At the ML-r2SCAN+U level, Mn3Pa2O8 in C2/m, No. 12 shows an effective mass of holes of 4.5 m_0. At the ML-r2SCAN+rVV10 level, KSbCl4 in P2/c, No. 13 shows an effective mass of holes of 2.94 m_0. According to ML-r2SCAN+U+rVV10, Cr2O(SO4)2·7H2O in P-1, No. 2 has an effective mass of holes of 13.0 m_0. At the ML-r2SCAN+rVV10 level, InGaAsP in I212121, No. 24 shows an effective mass of holes of 0.39 m_0. At the ML-r²SCAN level, K2RbPd3F9 in P-1, No. 2 shows an effective mass of holes of 6.2 m_0. According to ML-r²SCAN, LiBe3NOF8 in Pmm2 has an effective mass of holes of 14.5 m_0. According to ML-r²SCAN, BaSeF6 in P21/c, No. 14 has an effective mass of holes of 5.3 m_0. At the ML-r²SCAN level, AgCuB2Se4 in P2221, No. 17 shows an effective mass of holes of 0.96 m_0. According to ML-r²SCAN, RbSi in P-43n, No. 218 has an effective mass of holes of 3.3 m_0. According to ML-r2SCAN+rVV10, In2GeSe in I-42d, No. 122 has an effective mass of holes of 0.61 m_0. At the ML-r2SCAN+rVV10 level, BaZnOTe in R3m, No. 160 shows an effective mass of holes of 0.69 m_0. According to ML-r2SCAN+rVV10, HfVAt6 in P-31m, No. 162 has an effective mass of holes of 10.9 m_0. At the ML-r²SCAN level, KMnGaS3 in Cm, No. 8 shows an effective mass of holes of 2.77 m_0. According to ML-r²SCAN, Cs2S in Pn-3m has an effective mass of holes of 1.69 m_0. According to ML-r2SCAN+rVV10, AgNpBr5 in C2/c, No. 15 has an effective mass of holes of 4.2 m_0. At the ML-r²SCAN level, RaHg2O2Br2 in P4/mbm, No. 127 shows an effective mass of holes of 1.58 m_0.